ML estimates for possibly hypothetical materials (not calculations).

| compound | space group | theory | predicted bandgap [eV] |
|---|---|---|---|
| Sr3V2H2O5 | #71 | ML-hybrid DFT (HSE06) | 2.5 |
| Sr2LaAlS5 | #36 | ML-hybrid DFT (HSE06) | 2.9 |
| Ag6CoF12 | R-3 | ML-hybrid DFT (HSE06) | 0.0 |
| Ag16MgIn15Se16S15At | #1 | ML-HSEsol | 1.2 |